1. orthorhombic CuRu6Zn5 (Immm): ML-DFT (r2SCAN) resistivity–mean free path product along the worst axis 16.2 ×10⁻¹⁶ Ω m²
2. rhombohedral GaLa2Ni3 (R-3m): ML-DFT (r2SCAN) resistivity–mean free path product along the worst axis 14.8 ×10⁻¹⁶ Ω m²
3. tetragonal Al2Ga4Hf4La (I4/mmm): ML-DFT (r2SCAN) resistivity–mean free path product along the worst axis 34.4 ×10⁻¹⁶ Ω m²
4. tetragonal CFePtY2 (P4/mmm): ML-DFT (r2SCAN) resistivity–mean free path product along the worst axis 23.9 ×10⁻¹⁶ Ω m²
5. Sr12Zn2IrRh5 (P4/nmm): ML-DFT (r2SCAN) resistivity–mean free path product along the worst axis 58 ×10⁻¹⁶ Ω m²
6. trigonal AgCl9Sn2Tl3 (P-3m1): ML-r2SCAN+U+rVV10 resistivity–mean free path product along the worst axis 102 ×10⁻¹⁶ Ω m²
7. rhombohedral Ge2Ni3Zn2 (R-3m): ML-DFT (r2SCAN) resistivity–mean free path product along the worst axis 15.9 ×10⁻¹⁶ Ω m²
8. hexagonal InLa3Mg3Pd2 (P-62m): ML-DFT (r2SCAN) resistivity–mean free path product along the worst axis 33.6 ×10⁻¹⁶ Ω m²
9. monoclinic Al6Pd2Zn (C2/m): ML-DFT (r2SCAN) resistivity–mean free path product along the worst axis 18.0 ×10⁻¹⁶ Ω m²
10. Ba2MgIr3Ge4 (P-4m2): ML-DFT (r2SCAN) resistivity–mean free path product along the worst axis 37.9 ×10⁻¹⁶ Ω m²
11. tetragonal Al4Ca2NiP2 (I4/mmm): ML-DFT (r2SCAN) resistivity–mean free path product along the worst axis 106 ×10⁻¹⁶ Ω m²
12. Hf4Al4InSiPd4 (I4/mmm): ML-DFT (r2SCAN) resistivity–mean free path product along the worst axis 66 ×10⁻¹⁶ Ω m²
13. Ba2Au3SbSn4 (P-4m2): ML-DFT (r2SCAN) resistivity–mean free path product along the worst axis 91 ×10⁻¹⁶ Ω m²
14. monoclinic C3Ce4Mo2O3Ta2 (C2/m): ML-DFT (r2SCAN) resistivity–mean free path product along the worst axis 65 ×10⁻¹⁶ Ω m²
15. Ba2Pt3Ge (R-3m): ML-DFT (r2SCAN) resistivity–mean free path product along the worst axis 18.1 ×10⁻¹⁶ Ω m²
16. rhombohedral Ir3La8SeTe4 (R-3m): ML-r2SCAN+rVV10 resistivity–mean free path product along the worst axis 34.3 ×10⁻¹⁶ Ω m²
17. tetragonal Fe4Ga8Nd (I4/mmm): ML-DFT (r2SCAN) resistivity–mean free path product along the worst axis 20.6 ×10⁻¹⁶ Ω m²
18. hexagonal C2Hf4PZn (P-6m2): ML-DFT (r2SCAN) resistivity–mean free path product along the worst axis 64 ×10⁻¹⁶ Ω m²
19. trigonal AlNbSiZn (P-3m1): ML-DFT (r2SCAN) resistivity–mean free path product along the worst axis 51 ×10⁻¹⁶ Ω m²
20. tetragonal Al2Pt9V (P4/mmm): ML-DFT (r2SCAN) resistivity–mean free path product along the worst axis 22.8 ×10⁻¹⁶ Ω m²
21. Zn2LaPo3 (P-3m1): ML-DFT (r2SCAN) resistivity–mean free path product along the worst axis 184 ×10⁻¹⁶ Ω m²
22. trigonal SbTc5 (P-3m1): ML-DFT (r2SCAN) resistivity–mean free path product along the worst axis 14.3 ×10⁻¹⁶ Ω m²
23. Sr2MgCu4Sn3 (P-4m2): ML-DFT (r2SCAN) resistivity–mean free path product along the worst axis 20.9 ×10⁻¹⁶ Ω m²
24. tetragonal IrMg2Pd (P4/mmm): ML-DFT (r2SCAN) resistivity–mean free path product along the worst axis 14.8 ×10⁻¹⁶ Ω m²